Formula & Space group & Theory & Remark & Result \\
\hline
(2-10) Sb23N16 surface & No. 1 & ML-r2SCAN & - & specific surface energy 0.27 J/m^2 \\
Li2B2Se5 & No. 63 & ML-r2SCAN+rVV10 & without LO-TO splitting & highest phonon wavenumber at q = 0 (without LO–TO splitting) 783 1/cm \\